Neural-network predictions for possibly hypothetical materials (not calculations)

1. Rb2H3PtAuI2 [P-1]: ML-r²SCAN+rVV10 theoretical density 5.66 g/cc
2. Li2InCoO4 [P2/c]: ML-DFT (r2SCAN) theoretical density 5.55 g/cc
3. Ag2Cu3Sn3 [Pmmm]: ML-DFT (r2SCAN) theoretical density 8.81 g/cc
4. SrHfP2O7 [P21/c]: ML-r²SCAN+rVV10 theoretical density 4.75 g/cc
5. Sc6Mn2Ba [Immm]: ML-DFT (r2SCAN) theoretical density 3.76 g/cc
6. ZnSbPd2Pb2 [Cc]: ML-DFT (r2SCAN) theoretical density 10.0 g/cc
7. MgCu5Ga2 [P4/mmm]: ML-DFT (r2SCAN) theoretical density 7.70 g/cc
8. Mg2Ag [R3m]: ML-DFT (r2SCAN) theoretical density 4.38 g/cc